# Approximate values from a learned model (not first-principles results)

When H at an interstitial site (H(i)) in monoclinic ZnAs2 (growth conditions most conducive to defect formation) is calculated with ML-r²SCAN with HSE06 band edges (remark: further charges may be stable), the energy of defect formation with the Fermi level at the gap centre is 1.72 eV.